Properties predicted by machine learning for real and hypothetical materials (not calculations)

Crystal & Space group & Theory & Enthalpy of formation [eV per atom] \\
\hline
RbKS & P4/nmm & ML-r2SCAN+rVV10 & -1.26 \\
SnOF2 & P2_1 & ML-DFT-r2SCAN & -2.30 \\